Learned estimates of DFT results (not simulated directly)

Formula & Functional & Remark & Valence offset (film less substrate) [eV] \\
\hline
F-43m ZnTe(110) on P-4m2 Ga2AsP(100) [zincblende (110)] & ML-r2SCAN+rVV10 with HSE06 band edges & - & -0.11 \\
SrZnO2(001) [Pnma]/NiS(110) [F-43m] interface & ML-r2SCAN+rVV10 with HSE06 band edges & - & -1.43 \\
Cs2S(100) [Pnma]/InAs(110) [F-43m] interface & ML-r2SCAN+rVV10 with HSE06 band edges & - & -0.01 \\
BeTe(110) [F-43m]/SnO2(100) [P4_2/mnm] interface & ML-r2SCAN+rVV10 with HSE06 band edges & - & 3.19 \\
NaBr(110) [Fm-3m]/La2O3(0001) [P-3m1] interface & ML-r2SCAN+rVV10 with HSE06 band edges & - & -0.52 \\
KAuO2(011) [Pmmm]/Zn3P2(001) [P4_2/nmc] interface & ML-r2SCAN+rVV10 with HSE06 band edges & - & -2.20 \\
I4/mmm Cs2HgO2(101) on R3m InSe(0001) & ML-r2SCAN+rVV10 with HSE06 band edges & - & 0.78 \\
Te2O5(100) [P2_1]/BaF2(111) [Fm-3m] interface & ML-r2SCAN+rVV10 with HSE06 band edges & - & 0.73 \\
CaF2(111) [Fm-3m]/IrP3(110) [Im-3] interface & ML-r2SCAN+rVV10 with HSE06 band edges & - & -6.10 \\
I4/mmm K2HgO2(001) on Pnnm FeSe2(001) & ML-r2SCAN+rVV10 with HSE06 band edges & - & -0.03 \\
SrCaSi(100) [Pnma]/Mg3NF3(100) [Pm-3m] interface & ML-r2SCAN+rVV10 with HSE06 band edges & - & 3.34 \\
R-3m KHoS2(0001) on P4/nmm PrOI(001), fit 2 & ML-r2SCAN+rVV10 with HSE06 band edges & 4f levels left out & 3.56 \\
MgI2(01-11) [P-3m1]/BaAgSb(10-12) [P6_3/mmc] interface & ML-r2SCAN+rVV10 with HSE06 band edges & - & -3.07 \\
SiC(110) [F-43m]/CaPdF6(01-12) [R-3] interface & ML-r2SCAN+rVV10 with HSE06 band edges & - & 2.57 \\
P42/nmc ZrO2(001) on R-3m BaTiF6(10-10) & ML-r2SCAN+rVV10 with HSE06 band edges & - & 2.44 \\
RbN3(112) [I4/mcm]/GaS(0001) [P6_3/mmc] interface & ML-r2SCAN+rVV10 with HSE06 band edges & - & 0.47 \\
ZrCoBi(110) [F-43m]/SrTiO3(110) [Pm-3m] interface, coincidence cell 2 & ML-r2SCAN+rVV10 with HSE06 band edges & - & 2.87 \\
Fm-3m CaF2(110) on P63/mmc WSe2(0001) & ML-r2SCAN+rVV10 with HSE06 band edges & - & -3.87 \\
BaAgP(0001) [P6_3/mmc]/CsPbBr3(010) [Pnma] interface & ML-r2SCAN+rVV10 with HSE06 band edges & - & 1.69 \\
F-43m BAs(110) on P63/mmc WS2(0001) & ML-r2SCAN+rVV10 with HSE06 band edges & - & 0.00 \\
SnS2(0001) [P-3m1]/CdSe(10-10) [P6_3mc] interface & ML-r2SCAN+rVV10 with HSE06 band edges & - & -1.22 \\
R-3m RbLaS2(0001) on Pnma SrCaSn(100) & ML-r2SCAN+rVV10 with HSE06 band edges & - & -3.01 \\
Cmce Bi2TeO6(010) on I-42m Cu2CdSnS4(001) & ML-r2SCAN+rVV10 with HSE06 band edges & - & -1.97 \\
BN(110) [F-43m]/KBr(110) [Fm-3m] interface & ML-r2SCAN+rVV10 with HSE06 band edges & - & -0.36 \\